Estimated by a model fitted to DFT

We ran estimated hybrid DFT (HSE06) on the (Vac<sub>Hf</sub> + Sc<sub>Hf</sub>) complex in HfZrO<sub>4</sub> in No. 7 (ordered alloy structure) and found that its binding energy (positive if they attract) (Sc_Hf(-1) + v_Hf(0) → Sc_Hf–v_Hf(-1)) is 0.31 eV.

We ran ML-estimated hybrid DFT (HSE06) on Bi on Si's site next to interstitial Co in zinc-blende SiGe in F-43m (an ordered alloy) (remark: shallow levels aren't counted) and found that its transition level above valence band (+2/0) is 0.62 eV.

We ran ML-hybrid DFT (HSE06) on the (Te<sub>C</sub> + S<sub>C</sub>) complex in 4H-SiC in No. 186 and found that its binding energy (positive if they attract) (S_C(+1) + Te_C(0) → S_C–Te_C(+1)) is 0.14 eV.

We ran ML-predicted hybrid DFT (HSE06) on the (Ni<sub>i</sub> + N<sub>i</sub>) complex in C in No. 227 and found that its binding energy (positive if they attract) (N_i(0) + Ni_i(0) → N_i–Ni_i(0)) is 2.44 eV.